Learned estimates of DFT results for materials that may not exist

ML-r2SCAN+rVV10 run on Rh(100)/cubic TaN(100) interface, fit 2 (remark: this method failed a lab check) finished: separation work = 4.26 J/m^2